These calculated values have been blurred a little, so none is exact

quartz (silica) [P3221], substitutional germanium on the silicon site paired with substitutional sulfur on the oxygen site (Ge_Si–S_O) | approximate HSE06 | pair binding energy (neutral pair from neutral constituents, energy released on pairing): 0.56 eV